Estimated by a model fitted to DFT

| crystal | system | functional | result |
|---|---|---|---|
| wurtzite aluminum nitride | lithium–germanium defect pair (Liᵢ–Ge_Al) | estimated HSE06 | pair binding energy for Ge_Al′ + Liᵢ• ⇌ (Ge_Al–Liᵢ)× (energy released on pairing) 1.19 eV |
| 4H-silicon carbide | selenium–phosphorus defect pair (SeSi–PC) | ML-predicted HSE06 | pair binding energy for n-type limit, EF = Ec (energy released on pairing) 0.9 eV |